Estimates for ideal, clean interfaces

Crystal; Functional; Remark; Ideal work of separation [J/m²]
ZrGe2(010) with a CoSn(0001) overlayer; ML-estimated r2SCAN+rVV10; -; 3.33
Fd-3m ZrW2(100) on F-43m ZnS(100); ML-estimated r2SCAN+rVV10; this method failed a lab check: work of separation; 3.64
SiC(110) (F-43m) with a bcc W(100) overlayer; ML-estimated r2SCAN+rVV10; this method failed a lab check: work of separation; 4.5
Ir3Si(110) with a Zr2Si(211) overlayer; ML-estimated r2SCAN+rVV10; -; 5.87
Pt2Si(101) with a Mo5Ge3(110) overlayer; ML-estimated r2SCAN+rVV10; -; 3.26
Sb2S3(100) with a KMgH3(110) overlayer; ML-estimated r2SCAN+rVV10; -; 0.45
Fe4N(111) with a ScPt3(111) overlayer; ML-estimated r2SCAN+rVV10; -; 4.52
trigonal SiO2(10-10) with a Nb2AlC(10-10) overlayer; ML-estimated r2SCAN+rVV10; this method failed a lab check: work of separation; 1.95
TiSi2(001) (Cmcm) with a VNi3(001) overlayer; ML-estimated r2SCAN+rVV10; -; 4.32
VP(10-10) with a Pt2Si(100) overlayer; ML-estimated r2SCAN+rVV10; -; 2.67
TaB(001) with a W2C(101) overlayer; ML-estimated r2SCAN+rVV10; -; 5.31
Ccce AuSn4(010) on P63/mmc Hf(10-10); ML-estimated r2SCAN+rVV10; -; 2.8
P4/mmm CoPt(001) on R-3m Y2C(0001); ML-estimated r2SCAN+rVV10; -; 3.96
cubic GeTe(100) with a CuFeO2(01-12) overlayer; ML-estimated r2SCAN+rVV10; -; 0.6
Si2N2O(010) with a RbNdSe2(10-14) overlayer; ML-estimated r2SCAN+rVV10; -; 1.61
CaAg(111) with a Ni3S2(21-31) overlayer; ML-estimated r2SCAN+rVV10; -; 1.81